Properties predicted by machine learning (not simulated directly):

KZnSF (P63mc)
functional: ML-DFT (r2SCAN)
effective mass of electrons: 0.33 m₀

YBrCl2 (C2/m)
functional: ML-r2SCAN+rVV10
effective mass of electrons: 1.36 m₀

SrInAlSe$_{4}$ (P4/nbm)
functional: ML-r2SCAN+rVV10
effective mass of electrons: 0.31 m₀

C7H12AgN5S3 (P-1)
functional: ML-r2SCAN+rVV10
effective mass of electrons: 3.6 m₀